| Compound | Symmetry | System | Method | Remark | VBM depth below vacuum [eV] |
|---|---|---|---|---|---|
| (100)-oriented SeO3 surface | P212121 | from the bulk band edges | ML-r²SCAN | - | 9.71 |
| RbReO4 | Pnma | (011) surface, from the bulk band edges | ML-HSE06 | - | 8.13 |
| Mg6Sn2Ge | Immm | (100) surface, from the bulk band edges | ML-HSE06 | - | 3.58 |
| TiGe7O16 | P2/m | (101) surface, from the bulk band edges | ML-HSE06 | - | 9.11 |
| Mg2Cu(PO4)2 | C2/m | (001) surface, from the bulk band edges | ML-HSE06 | - | 8.54 |
| AgCuAl2Te4 | I-4 | (100) surface, from the bulk band edges | ML-r²SCAN | - | 5.25 |
| (100)-oriented perovskite DyCrO3 surface | - | from the bulk band edges | ML-r²SCAN | 4f levels left out | 5.44 |
| (111)-oriented HfO2 surface | Fm-3m | from the bulk band edges | ML-r²SCAN | - | 7.16 |
| (118)-oriented Tl3Mn2Cl2F5 surface | I4/mmm | from the bulk band edges | ML-HSE06 | - | 6.16 |
| (121)-oriented AgCu3S2 surface | Ibam | from the bulk band edges | ML-r²SCAN | - | 5.28 |
| (010)-oriented TbNdZnB8O16 surface | P21/c | from the bulk band edges | ML-HSE06 | 4f levels left out | 8.49 |
| (110)-oriented Na2ZnGeS4 surface | Pmn21 | from the bulk band edges | ML-HSE06 | - | 5.39 |
| (100)-oriented ZnVO3F surface | C2/m | from the bulk band edges | ML-r²SCAN | - | 8.23 |
| (110)-oriented Na2CdTe2 surface | Ibam | from the bulk band edges | ML-HSE06 | - | 4.54 |
| ZnAlAsSe | R3m | (11-20) surface, from the bulk band edges | ML-r²SCAN | - | 5.70 |
| CsKLiLa2Br9 | I4 | (001) surface, from the bulk band edges | ML-HSE06 | - | 6.98 |